About these data: all values are estimated by a machine-learned model of the named method and are neither calculated nor measured. Some random noise has been added.

According to ML-predicted r2SCAN, the film-substrate work of separation (including relaxation, with the impurity remaining on the surface where it is more stable) for a layer of Ce(111) on a substrate of delafossite-type PtCoO2(11-20) with C at a dose of 5.8e14 cm^-2 sandwiched between them (remark: not checked against measurements) equals 4.2 J/m².
Estimated work of adhesion (energy per area to part the interface into relaxed surfaces, leaving the impurity where the energy is lower) for a layer of CoAl(110) on a substrate of Al-ended aluminium diboride-type AlB2(0001) with 11.7 atoms/nm² of Cl sandwiched between them (remark: this method has passed no lab check, and failed one on pairs that react) (ML-predicted r2SCAN+rVV10): about 0.6 J/m².
[ML-predicted r2SCAN+rVV10] The work of adhesion (energy per area to part the interface into relaxed surfaces, leaving the impurity where the energy is lower) for Cu(111) on ZrO2(-111) (baddeleyite structure) with B impurities at 1.1e15 cm⁻² trapped beneath the film (remark: this method failed a lab check: a work of adhesion's change between two substrates) is 1.4 J/m².
What does ML-predicted r2SCAN+rVV10 give for the relaxed work of separation (cost per unit area of detaching the film, with the impurity on the more favourable face) of Au(111)/MoN-ended δ-MoN-type MoN(11-20) with 6.3e14 atoms/cm² of Ti between film and substrate (remark: this method has passed no lab check, and failed one on pairs that react)? 3.99 J/m2.
Evaluating the relaxed work of separation (cost per unit area of detaching the film, with the impurity on the more favourable face) for Ag(001) on polar orthorhombic hafnia-type HfO2(210) with a sheet density of 7.9e14 F atoms per cm² where the two meet (remark: this method failed a lab check: a work of adhesion's change between two substrates) with ML-predicted r2SCAN+rVV10 gives 1.71 J/m².
The ML-predicted r2SCAN+rVV10 result for the relaxed film-substrate work of separation of Cu(001) on MoB(112) (α-MoB structure) with 1.4e15 B atoms per square centimetre between them (remark: this method has passed no lab check, and failed one on pairs that react) is 3.5 J/m².
Next is Al(001) deposited over 1.3e15 atoms/cm² of H on TiSi2(001) (C49 structure) (remark: not checked against measurements), where ML-predicted r2SCAN puts the separation energy per unit area (after relaxation, impurity kept on the side that minimizes the energy) at about 0.83 J/m².
Method: ML-predicted r2SCAN+rVV10; property: work of separation after relaxation; structure: an overlayer of Co(0001) on X1 oxyorthosilicate-type La2SiO5(100) with H impurities at 6.7e14 cm⁻² at the buried interface (remark: this method failed a lab check: a work of adhesion's change between two substrates); value: 0.82 J/m2.
The ML-predicted r2SCAN prediction for the work of separation after relaxation of Al(001) on Mg-ended KMgF3(001) (cubic perovskite structure) with 7.6 atoms of C per square nanometre trapped beneath the film (remark: not checked against measurements) is 0.7 J/m2.
The relaxed separation energy per unit area for Bi(0001) deposited over 2.5 F atoms per square nanometre on CoSi2(111) (fluorite structure) (remark: this method has passed no lab check, and failed one on pairs that react), according to ML-predicted r2SCAN+rVV10, is 0.7 J/m2.
The work of separation (relaxed, with the impurity staying on whichever surface gives the lower energy) obtained with ML-predicted r2SCAN for Nb(110) on TiO2-ended cubic perovskite-type BaTiO3(001) with 1.00 ML of H trapped beneath the film (remark: not checked against measurements) is about 2.0 J/m2.
